Machine-learning estimates, not calculations

| formula | symmetry | system | functional | remark | result |
|---|---|---|---|---|---|
| wurtzite BeO | P63mc | Li on Be's site next to W on Be's site | ML-estimated HSE06 hybrid DFT | - | binding energy (positive if they attract) (Li_Be(-1) + W_Be(+3) → Li_Be–W_Be(+2)) 1.79 eV |
| GaInAs2 | P-4m2 | interstitial Hf diffusion, ordered zinc-blende, net charge +4 | ML-r2SCAN meta-GGA | - | migration barrier 1.72 eV |
| beta-Ga2O3 | - | S_O–O_i pair | surrogate HSE06 hybrid DFT | shallow levels aren't counted | transition level above valence band (+4/+2) 1.24 eV |
| hafnon (HfSiO4) | - | Cd_Si–Sc_Hf pair | estimated HSE06 hybrid DFT | - | binding energy (positive if they attract) (Cd_Si(+1) + Sc_Hf(0) → Cd_Si–Sc_Hf(+1)) 0.69 eV |
| SiC | F-43m | As migration by the vacancy mechanism, 3C, on C's site, paired with a vacancy of C, charge 0 | surrogate HSE06 hybrid DFT | - | migration barrier 4.81 eV |
| zinc-blende GaP | F-43m | Nb_Ga–V_Ga pair | ML-predicted HSE06 hybrid DFT | - | binding energy (positive if they attract) (Nb_Ga(+1) + v_Ga(-1) → Nb_Ga–v_Ga(0)) 1.39 eV |
| zinc-blende GaAs | F-43m | Li on Ga's site next to a vacancy of Ga | surrogate HSE06 hybrid DFT | shallow levels aren't counted | transition level below conduction band (-1/-2) 0.69 eV |
| diamond-cubic Ge | - | In_Ge–C_i pair | estimated HSE06 hybrid DFT | shallow levels aren't counted | transition level above valence band (0/-1) 0.46 eV |
| rock-salt MgO | - | Al_Mg–Ni_i pair | surrogate HSE06 hybrid DFT | - | binding energy (positive if they attract) (between neutral defects) 0.46 eV |
| Cu2O | Pn-3m | interstitial Br diffusion, cuprite, triply positive | estimated HSE06 hybrid DFT | - | migration barrier 0.91 eV |
| monoclinic ZrO2 | P21/c | In on Zr's site next to Ti on Zr's site | ML-predicted HSE06 hybrid DFT | shallow levels aren't counted | transition level above valence band (-1/-2) 3.98 eV |
| La2O3 | P-3m1 | Cu–vacancy pair moving on the La sublattice, hexagonal, net charge -4 | estimated r2SCAN meta-GGA | - | migration barrier 1.58 eV |
| rutile SnO2 | P42/mnm | Ge_Sn–N_O pair | ML-predicted HSE06 hybrid DFT | - | binding energy (positive if they attract) (Ge_Sn(0) + N_O(+3) → Ge_Sn–N_O(+3)) 1.08 eV |
| diamond cubic Si | Fd-3m | interstitial Co next to interstitial Mn | ML-HSE06 hybrid DFT | - | binding energy (positive if they attract) (Co_i(0) + Mn_i(0) → Co_i–Mn_i(0)) 0.75 eV |
| low quartz (SiO2) | - | Ba_Si–Zr_Si pair | surrogate HSE06 hybrid DFT | shallow levels aren't counted | transition level above valence band (-1/-2) 3.63 eV |
| 2H-AlN | - | Si_N–Ti_Al pair | surrogate HSE06 hybrid DFT | shallow levels aren't counted | transition level above valence band (0/-1) 4.46 eV |
| ZnTe | F-43m | Cl on Te's site next to Mg on Zn's site | ML-HSE06 hybrid DFT | shallow levels aren't counted | transition level above valence band (+1/-1) 1.75 eV |
| fluorite CaF2 | - | Li_Ca–Zn_Ca pair | ML-predicted HSE06 hybrid DFT | - | binding energy (positive if they attract) (Fermi level at mid-gap) 0.28 eV |
| cubic ZnS | - | Mn_i–Mn_i pair | estimated HSE06 hybrid DFT | shallow levels aren't counted | transition level above valence band (+1/0) 2.55 eV |
| B4 ZnO | - | Be_Zn–Se_O pair | surrogate HSE06 hybrid DFT | shallow levels aren't counted | transition level above valence band (+3/+2) 0.1 eV |
| TiN | Fm-3m | Au migration by the vacancy mechanism, rock-salt, on N's site, paired with a vacancy of N | ML-predicted r2SCAN meta-GGA | - | migration barrier 3.47 eV |
| ZnSe | F-43m | interstitial P diffusion, zinc-blende, singly negative | surrogate r2SCAN meta-GGA | - | migration barrier 0.89 eV |
| baddeleyite-type HfO2 | - | As_Hf–Ba_Hf pair | ML-HSE06 hybrid DFT | - | binding energy (positive if they attract) (As_Hf(-3) + Ba_Hf(-2) → As_Hf–Ba_Hf(-5)) -0.71 eV |
| 2H-MoS2 | P63/mmc | As on S's site next to In on Mo's site | surrogate HSE06 hybrid DFT | - | binding energy (positive if they attract) (Fermi level at mid-gap) -0.35 eV |